Machine-learning estimates, not calculations

1. MgO (Fm-3m), Pt migration by the interstitial mechanism, rock-salt, charge +2: ML-r2SCAN migration barrier 1.21 eV
2. monoclinic HfO2 (P21/c), Re on Hf's site next to W on Hf's site: ML-HSE06 (remark: shallow levels aren't counted) charge-state transition level (3+/2+) referenced to the VBM 2.59 eV
3. cuprite (Cu$_{2}$O), tin–sodium complex (Sn$_{Cu}$–Na$_{Cu}$): estimated HSE06 E$_{b}$ for Na$_{Cu}^{0}$ + Sn$_{Cu}^{+}$ → (Na$_{Cu}$-Sn$_{Cu}$)$^{+}$ (positive means attraction) 0.18 eV
4. zinc-blende BAs (F-43m, #216), migration of the Sr$_{B}$–V$_{B}$ pair, neutral charge state: ML-estimated HSE06 migration barrier 3.98 eV
5. cubic Sc$_{2}$O$_{3}$, nickel–gallium complex (Ni$_{i}$–Ga$_{Sc}$): estimated HSE06 E$_{b}$ for Ga$_{Sc}^{0}$ + Ni$_{i}^{2+}$ → (Ga$_{Sc}$-Ni$_{i}$)$^{2+}$ (positive means attraction) 0.55 eV
6. 2H-MoS$_{2}$ (P6$_{3}$/mmc, #194), nitrogen–calcium complex (N$_{S}$–Ca$_{Mo}$): estimated HSE06 E$_{b}$ for neutral pair from neutral constituents (positive means attraction) 0.9 eV
7. 4H-SiC (P6$_{3}$mc, #186), migration of the N$_{C}$–V$_{C}$ pair, 2- charge state: surrogate HSE06 migration barrier 3.9 eV
8. monoclinic ZrO2 (P21/c), C on O's site next to Sn on Zr's site: estimated HSE06 E$_{b}$ for C$_{O}^{4+}$ + Sn$_{Zr}^{0}$ → (C$_{O}$-Sn$_{Zr}$)$^{4+}$ (positive means attraction) 1.09 eV
9. HfSiO4 (I41/amd), Si on Hf's site next to W on Hf's site: ML-HSE06 E$_{b}$ for Si$_{Hf}^{2-}$ + W$_{Hf}^{2-}$ → (Si$_{Hf}$-W$_{Hf}$)$^{4-}$ (positive means attraction) -0.43 eV
10. BN (F-43m, #216), fluorine–vacancy complex (F$_{i}$–V$_{N}$): ML-predicted HSE06 (remark: shallow levels aren't counted) charge-state transition level (-/2-) under the CBM 0.17 eV
11. CuAu-type InGaAs$_{2}$, carbon–silver complex (C$_{i}$–Ag$_{In}$), ordered alloy phase: surrogate HSE06 E$_{b}$ for neutral pair from neutral constituents (positive means attraction) 1.68 eV
12. α-Al$_{2}$O$_{3}$, nitrogen–beryllium complex (N$_{i}$–Be$_{Al}$): ML-HSE06 E$_{b}$ for p-type limit, E$_{F}$ = E$_{v}$ (positive means attraction) 0.87 eV